Estimated by a model fitted to DFT

Compound, Space group, System, Functional, Binding energy (positive if they attract) (B_W(-3) + Li_i(+1) → B_W–Li_i(-2)) [eV]
2H-WSe2, P63/mmc, B on W's site next to interstitial Li, surrogate HSE06, 1.51